Estimates, from a fitted model

For each compound: ML-estimated static relative permittivity; ML-estimated fundamental gap [electron volts]
SnTeGeS6 | 17.9 1.93
Ca3As2Se8 | 13.4 1.54
PbHf0.1Ti0.9O3 | 118 3.72
YbBi2FO4 | 21.7 2.57
NaAsPdO4 | 6.8 2.05
BiO6SbSr2 | 23.5 2.81
CaCo0.8924Mn0.0276Al0.16Si1.92O6 | 8.4 3.84
CsGdAs4O12 [P2_1/c] | 8.0 4.61
Fe2O9S2 | 9.6 2.55
YbCa2TaO6 | 25.5 3.83
Sn2N2S | 19.4 1.71
Na2Li4MoO6 | 9.0 3.64
Ca4TbBi3O10 | 20.3 3.32
Cr2MnCoO6 [P2_1/c] | 14.2 1.33
Cs3Ga2As3 | 12.2 1.14
Bi0.63Y0.37VO4 | 28.7 2.58
Ba0.23Sr0.77TiO3 | 538 3.34
Ba0.9Sr0.1ZrO3 | 52 4.93
AgBiSWO8 | 27.4 3.04
Na2H2SeCl4O2 | 5.6 4.08
TbNdO3 | 22.8 4.96
RbTaZnO4 | 9.5 4.73
SrPdPbO3 [C2/m] | 21.3 1.12
Ba0.3Sr0.7O | 21.0 4.87